Surrogate-model predictions

| crystal | space group | system | method | result |
|---|---|---|---|---|
| α-Al2O3 | - | interstitial Cr next to interstitial O | estimated HSE06 | binding energy in the neutral charge state 3.17 eV |
| baddeleyite (ZrO2) | - | Ga on O's site next to Sn on Zr's site | ML-predicted HSE06 | complex binding energy for total charge +3 0.91 eV |
| orthorhombic Si2N2O | - | F on O's site next to Fe on Si's site | ML-HSE06 | neutral complex dissociation energy 5.02 eV |
| wurtzite AlN | - | Be on the Al sublattice directly beside one Nb atom in place of a host Al atom | ML-estimated HSE06 | binding energy (positive if they attract) (Be_Al(-1) + Nb_Al(0) → Be_Al–Nb_Al(-1)) 0.21 eV |
| C | Fd-3m | O replacing a C atom beside N on the C site | ML-estimated HSE06 | binding energy (attraction positive) for N_C(0) + O_C(-1) → N_C–O_C(-1) 4.43 eV |
| monoclinic HfO2 | - | complex of an In_Hf substitution and an O_i interstitial | surrogate HSE06 | charge-conserving binding energy for In_Hf(-1) + O_i(0) → In_Hf–O_i(-1) 0.18 eV |
| anatase TiO2 | I41/amd | Br_O-Re_Ti pair | estimated HSE06 | Fermi-level-dependent binding energy at the conduction band's bottom -0.02 eV |
| wurtzite ZnO | P63mc | Cu_Zn substitutional defect in the first coordination shell of Cu substituting for Zn | ML-HSE06 | energy released by the reaction Cu_Zn(0) + Cu_Zn(+1) → Cu_Zn–Cu_Zn(+1) 0.22 eV |
| β-Si3N4 | P63/m | substitutional P on the N sublattice beside Ba at a Si site | estimated HSE06 | binding energy (positive if they attract) (Fermi level at the conduction band's bottom) -0.55 eV |
| Hf0.5Zr0.5O2 in hafnia's polar orthorhombic form, with Hf and Zr in alternate (001) planes | - | Y on Zr's site next to a vacancy of Hf | ML-HSE06 | defect-pair binding energy for Y_Zr(-1) + v_Hf(-1) → Y_Zr–v_Hf(-2) 0.17 eV |
| alpha-quartz SiO2 | P3221 | I_O-Sc_Si pair | ML-predicted HSE06 | binding energy when E_F lies at the valence band's top 3.78 eV |
| alpha-GaN | - | Sb at a site normally held by Ga next to a single Cr interstitial | ML-estimated HSE06 | charge-conserving binding energy for Sb_Ga(+2) + Cr_i(0) → Sb_Ga–Cr_i(+2) 0.25 eV |
| silicon | - | complex of an extra, interstitial chlorine atom and a sodium atom at an interstitial site | ML-predicted HSE06 | binding energy for E_F pinned at the conduction band's bottom 0.6 eV |
| 2H-WSe2 | P63/mmc | interstitial H and Hf at a site normally held by W side by side | ML-estimated HSE06 | pair binding energy at total charge -1 1.12 eV |
| β-Ga2O3 | C2/m | complex of Mo replacing a Ga atom and a Ga atom at an interstitial site | surrogate HSE06 | Fermi-level-dependent binding energy at the conduction band's bottom 0.8 eV |
| 4H-SiC | - | Se at a C site beside N substituting for C | ML-estimated HSE06 | binding energy for all-neutral constituents 0.42 eV |
| SiGe, ordered as zinc blende (the real alloy is random) | - | nearest-neighbor pair of an extra, interstitial Be atom and substitutional P on the Si sublattice | ML-HSE06 | binding energy (positive if they attract) (Fermi level at the valence band's top) -0.55 eV |
| fluorite CeO2 | - | nearest-neighbour pair of Hf occupying one Ce site and one Sn atom in place of a host Ce atom | ML-HSE06 | binding energy (positive if they attract) (Hf_Ce(+1) + Sn_Ce(0) → Hf_Ce–Sn_Ce(+1)) 0.31 eV |
| zinc-blende InP | - | complex of the Na_i defect and a single C atom replacing P at nearest-neighbour separation | ML-HSE06 | binding energy in the neutral charge state 1.74 eV |
| zinc-blende GaAs | - | interstitial Cu beside Li substituting for Ga | ML-predicted HSE06 | binding energy for Li_Ga(-2) + Cu_i(+1) → Li_Ga–Cu_i(-1) 1.08 eV |
| zinc-blende BAs | - | niobium at a boron site paired with an oxygen atom at an interstitial site | ML-estimated HSE06 | energy gain upon Nb_B(+1) + O_i(0) → Nb_B–O_i(+1) 0.48 eV |
| rutile SnO2 | P42/mnm | Hf-on-Sn substitution immediately neighbouring the Cd-on-Sn substitution | ML-estimated HSE06 | binding energy at E_F = the conduction band's bottom 0.3 eV |
| Ge-I | - | C at an interstitial site with B occupying one Ge site as its nearest neighbour | surrogate HSE06 | Fermi-level-dependent binding energy at the valence band's top 1.3 eV |